crystal; symmetry; case; functional; result
WPtSi4; Cmce, orthorhombic; (001) slab; ML-RPBE; adsorption energy of atomic oxygen at the GGA-RPBE level -0.6 eV
LaPd2Al3; P6/mmm, hexagonal; (10-10) slab; ML-r²SCAN; energy of oxygen adsorption with the regularized-restored SCAN (r²SCAN) functional -2.7 eV
Zr2PdMo2; C2/m, monoclinic; (20-1) slab; ML-RPBE; adsorption energy of CO calculated with the RPBE functional -2.0 eV
Hf3Zr3Al2N2; Cmm2; (110) surface; ML-RPBE; adsorption energy of atomic hydrogen at the GGA-RPBE level -1.0 eV
Cs2PbTe2; P-1; (-111) surface; an ML model of the study of adsorption in HSE06 (starting from r2SCAN's structures); nitrogen adsorption energy calculated with the HSE06 hybrid functional 2.3 eV
Zn3Cd2; I4/mmm, tetragonal; (105) slab; ML-RPBE; adsorption energy of OH calculated with the RPBE functional 0.1 eV
NbMn2B4; Immm, orthorhombic; (001) slab; ML-RPBE; adsorption energy of atomic nitrogen at the GGA-RPBE level -0.4 eV
CoZnAl2; R32, rhombohedral; (02-21) slab; ML-RPBE; adsorption energy of CO calculated with the RPBE functional -1.7 eV
Y5Co2Si; I4/mcm, tetragonal; (111) slab; ML-RPBE; adsorption energy of CO calculated with the RPBE functional -2.3 eV
KCdP; P4/nmm, tetragonal; (001) slab; an ML model of the study of adsorption in HSE06 (starting from r2SCAN+rVV10's structures); oxygen adsorption energy calculated with the HSE06 hybrid functional 1.4 eV
MnPdRhO6; P-31c, trigonal; (10-12) slab; ML-RPBE; adsorption energy of CO calculated with the RPBE functional -1.1 eV
ZnInGaS4; I-4, tetragonal; (110) slab; an ML model of the study of adsorption in HSE06 (starting from r2SCAN+rVV10's structures); hydrogen adsorption energy calculated with the HSE06 hybrid functional 0.4 eV
Fe2SnAu; R3m, rhombohedral; (01-12) slab; ML-r²SCAN; ΔE_ads(NH3) at the r²SCAN level -0.8 eV
Ti4CuMg11; I4/mmm; (111) surface; ML-RPBE; adsorption energy of atomic hydrogen at the GGA-RPBE level -0.6 eV
YZrCu; C2/m; (010) surface; an ML model of the study of adsorption in HSE06 (starting from r2SCAN's structures); fluorine adsorption energy calculated with the HSE06 hybrid functional -3.0 eV
CaPt2F3; P6/mmm, hexagonal; (11-20) slab; ML-RPBE; adsorption energy of OH calculated with the RPBE functional 0.4 eV